Properties predicted by machine learning for known or invented materials.

formula	space group	system	theory	remark	result
pyrochlore Hf<sub>2</sub>O<sub>7</sub>Tb<sub>2</sub>	-	-	ML-DFT-HSE06	-	RI 2.01
monoclinic In<sub>2</sub>Pb<sub>3</sub>S<sub>6</sub>	C2/m, No. 12	300 K	ML-DFT-r2SCAN	-	heat-capacity-weighted anharmonic linewidth (% of frequency) 7.26
monoclinic FeMn<sub>3</sub>	Cm, No. 8	-	ML-DFT-r2SCAN	-	largest principal value of ω<sub>p</sub> 2.53 eV
rhombohedral Al<sub>5</sub>Cr<sub>6</sub>Pt	R32, No. 155	-	ML-DFT-r2SCAN	-	imaginary permittivity ε″ at 633 nm 20.8
monoclinic ScNbO<sub>4</sub>(010) on top of rhombohedral Tl<sub>2</sub>O(0001)	-	-	ML-r2SCAN+rVV10	-	minimum interfacial distance 3.19 Å
hexagonal Bi<sub>2</sub>CsRhZn<sub>2</sub>	P6<sub>3</sub>/mmc, No. 194	-	ML-DFT-r2SCAN	-	density of states at the Fermi energy 0.419 per eV per atom
ScCu3Pd2	P63/mmc	-	ML-DFT-r2SCAN	probably metallic, and in good metals electrons carry most of the heat	lower limit of lattice thermal conductivity 0.92 W/mK
monoclinic Fe<sub>3</sub>O<sub>2</sub>Sb<sub>2</sub>	C2/m, No. 12	-	ML-DFT-r2SCAN	-	minimum unscreened plasma energy over polarizations 1.22 eV